Estimates, from a fitted model

TiPN3 displays an ML-estimated direct band-gap energy of 2.49 electron-volts.
We note that RbGaTe2 has an ML-estimated direct gap of 2.63 electronvolts.